compound  space group  theory  ε″ (interband, 1.25 eV)
Y3ZnAl3Sn2  No. 189  ML-DFT-r2SCAN  31.3
AgTeSe2  No. 139  ML-DFT-r2SCAN  18.8
Sc2Pd3In4  No. 87  ML-DFT-r2SCAN  31.6
Ca4IrO  C2/c  ML-DFT-r2SCAN  14.5
Y4Ta9C7  No. 107  ML-DFT-r2SCAN  23.2
ZnZr6N4  No. 63  ML-DFT-r2SCAN  30.5
Ta6NbIr2  No. 12  ML-DFT-r2SCAN  45.3
Sr12Ca12ZnNi12Rh  No. 38  ML-DFT-r2SCAN  22.2
Pd9InAu2  No. 123  ML-DFT-r2SCAN  28.3
Hf2Rh2Sn  P4/mbm  ML-DFT-r2SCAN  36.3
MgRhAuMn2  No. 129  ML-DFT-r2SCAN  28.6
La2Ni3PtSb4  No. 13  ML-DFT-r2SCAN  20.2
Ba2Al3In2Ag5Sn4  R3m  ML-DFT-r2SCAN  32.6
Y2Pt2Ge  No. 15  ML-DFT-r2SCAN  28.9
Mo2SnS  No. 194  ML-DFT-r2SCAN  26.3
LaMgAs  No. 129  ML-r2SCAN+rVV10  12.4
BaAl5FeCu4Ir2  P4/mmm  ML-DFT-r2SCAN  31.4
Au6In5Sn  No. 65  ML-DFT-r2SCAN  33.8
Y5InZn4  P4/mmm  ML-DFT-r2SCAN  20.5
InIr2Sn  No. 225  ML-DFT-r2SCAN  15.5
La5ZrBiTe6S  No. 38  ML-r2SCAN+rVV10  6.9
Mg9Zn2In3Ag4  R-3m  ML-DFT-r2SCAN  42.9
Y6MgNi2  Immm  ML-DFT-r2SCAN  29.3
Sc2MgSb2  No. 127  ML-DFT-r2SCAN  20.1
Pd3Cu4Zr  Cm  ML-DFT-r2SCAN  27.4
Li3B  No. 44  ML-DFT-r2SCAN  11.7
Mn2Nb  No. 164  ML-DFT-r2SCAN  40.6
Ca4RhZn3  Pmm2  ML-DFT-r2SCAN  20.8
Ba2AuSi3Ga4  P-4m2  ML-DFT-r2SCAN  24.9
YV12  No. 139  ML-DFT-r2SCAN  38.1
Zr2Cu3Se4  No. 69  ML-DFT-r2SCAN  8.4
Al8In2Ge3  P-421m  ML-DFT-r2SCAN  65